Surrogate-model predictions

monoclinic HfO2 [P21/c], B on Hf's site next to interstitial F / estimated hybrid DFT (HSE06) / pair binding energy (isolated defects minus complex) for B_Hf^{3-} + F_i^{-} → (B_Hf-F_i)^{4-}: 0.03 eV
theta-Al2O3, (Sc_Al + Ni_i) complex / ML-hybrid DFT (HSE06) / pair binding energy (isolated defects minus complex) for Sc_Al^{0} + Ni_i^{3+} → (Sc_Al-Ni_i)^{3+}: 0.08 eV